Approximate values from a learned model for materials that may not exist (not calculations)

| Crystal | Space group | Theory | E$_{vac}$ − E$_{VBM}$ [eV] |
|---|---|---|---|
| SnBa$_{2}$S$_{4}$(1 0 1) | Pnma, orthorhombic | ML-r²SCAN | 4.93 |